amorphous indium zinc tin oxide (Zn/(In+Zn+Sn) = 0.25, Sn/(In+Zn+Sn) = 0.05) was studied in ML-r²SCAN (remark: a learned potential made the glass), where its DC dielectric constant equals 16.
Within ML-HSE, F on Te's site in MgTe2 [Pa-3] (remark: further charges may be stable) is found to have a trap level E_t − E_v (+1/0) of 0.1 eV.
Sc4Ir3Si [P4/mmm] was studied in ML-r²SCAN, where its Drude plasma frequency equals 4.0 eV.
Within ML-r2SCAN+rVV10, tetragonal Ca4CuO5 [I4/m, tetragonal] is found to have a bulk elastic modulus of 125 GPa.
amorphous Si0.47Ge0.25Al0.16Zr0.12Ox was studied in ML-r2SCAN+rVV10 (remark: a learned potential made the glass), where its E equals 66 GPa.
Within ML-r2SCAN+rVV10, amorphous Ta0.81Sc0.19Ox (remark: a learned potential made the glass) is found to have a formation energy of -3.2 eV/atom.
triclinic Na4NiTeO6 [P-1, triclinic] was studied in ML-r2SCAN+U (remark: without LO-TO splitting), where its top zone-centre optical mode equals 654 cm⁻¹.
orthorhombic Sc2FeGe2(0 1 1) [Immm, orthorhombic] was studied in ML-r²SCAN, where its workfunction equals 3.6 eV.
ZrSi2 deposited on InAlAs2(110) was studied in ML-r²SCAN, where its interfacial energy σ equals 0.6 J m-2.
Within ML-r²SCAN, monoclinic CuBeGaS3 [Cm, monoclinic] is found to have a κ_L (avg., isotopically pure, 300 K, r2SCAN-BTE) of 14 W m⁻¹ K⁻¹.
LaSn3 on β-Ga2O3(100) was studied in ML-r2SCAN with HSE06 band edges (remark: this method failed a lab check), where its electron barrier height equals 0.3 eV.
BaLi4Sc3As2P3 [R-3m] was studied in ML-HSE, where its predicted electronic band gap equals 0.2 eV.
the Pt(110)–single-layer h-BN interface was studied in ML-r2SCAN+rVV10, where its work of separation without relaxation equals 0.7 J m-2.
Within ML-r2SCAN with HSE06's shift, amorphous Hf0.63Y0.37Ox (remark: a learned potential made the glass; this method failed a lab check) is found to have a predicted Tauc optical gap of 5.5 eV.
orthorhombic Mn2CuAl [Imm2, orthorhombic] was studied in ML-r²SCAN, where its ΔH_f equals -0.2 eV/atom.
monoclinic GaVO3 [P21/m, monoclinic] was studied in ML-HSE, where its predicted electronic band gap equals 3.3 eV.